Machine-learning estimates, not calculations

According to ML-estimated DFT-HSE06, the S_O-Na_i complex in c-In2O3 has an E_bind (S_O^•• + Na_i^• → (S_O-Na_i)^•••, positive means attraction) of -0.52 eV.

According to surrogate DFT-HSE06, the Bi_Si-Li_i complex in Si-I has an E_bind (neutral pair from neutral constituents, positive means attraction) of 0.18 eV.

According to surrogate DFT-HSE06, Ca on W's site next to interstitial Cl in 2H-WS2 (space group P63/mmc) has an E_bind (neutral pair from neutral constituents, positive means attraction) of 2.07 eV.

According to ML-estimated DFT-HSE06, the Ga_Sn-Cr_i complex in rutile SnO2 has an E_bind (Ga_Sn′ + Cr_i^••• → (Ga_Sn-Cr_i)^••, positive means attraction) of 1.98 eV.